# ML estimates for real and hypothetical materials (not first-principles results)

Crystal & Functional & Remark & Formation energy E$_f$ [eV atom⁻¹] \\
\hline
Si$_{0.45}$Y$_{0.3}$Mg$_{0.25}$O$_{1.6}$ glass & ML-r2SCAN & a learned potential made the glass & -3.22 \\
amorphous Ge26Si9S65 & ML-r2SCAN+D3 & a learned potential made the glass & -0.36 \\
silicon lanthanum oxynitride glass (Si$_{0.95}$La$_{0.05}$O$_{0.987}$N$_{0.658}$) & ML-r2SCAN & a learned potential made the glass & -2.11 \\
amorphous As77Mg23 oxide & ML-r2SCAN & a learned potential made the glass & -2.07 \\
S$_{0.48}$As$_{0.26}$Ge$_{0.16}$Si$_{0.1}$ glass & ML-r2SCAN+D3 & a learned potential made the glass & -0.24 \\
Se$_{0.5}$Ge$_{0.37}$Ga$_{0.13}$ glass & ML-r2SCAN+D3 & a learned potential made the glass & -0.23 \\
amorphous Se60Sc35Ta5 oxynitride with 27% N & ML-r2SCAN & a learned potential made the glass & -1.90 \\
Al$_{0.52}$Mg$_{0.42}$Ta$_{0.06}$O$_{1.35}$ glass & ML-r2SCAN & a learned potential made the glass & -3.01 \\
Te$_{0.8}$Ga$_{0.12}$As$_{0.08}$ glass & ML-r2SCAN+D3 & a learned potential made the glass & 0.00 \\
lanthanum silicon tantalum oxynitride glass (La$_{0.39}$Si$_{0.36}$Ta$_{0.25}$O$_{0.985}$N$_{0.63}$) & ML-r2SCAN & a learned potential made the glass & -2.48 \\
Sc$_{0.42}$Si$_{0.38}$Al$_{0.15}$Ti$_{0.05}$O$_{1.72}$ glass & ML-r2SCAN & a learned potential made the glass & -3.26 \\
La$_{0.5}$Si$_{0.28}$Y$_{0.22}$O$_{1.64}$ glass & ML-r2SCAN & a learned potential made the glass & -3.47 \\